CuLa5Te8 (C2) / ML-r2SCAN+rVV10 / predicted bandgap 1.0 eV
O4PtS (C2/c) / ML-r²SCAN / bulk modulus B0 25 GPa
gallium nitride–a-Pr0.7B0.3O1.5 interface / ML-r2SCAN with hybrid band edges (remark: a learned potential made the glass; this method failed a lab check; 4f levels left out) / conduction band offset (barrier for electrons) 2.0 eV
amorphous Al58Sr25As17 oxide / an ML model of a learned potential / specific mass 3.5 g/cm³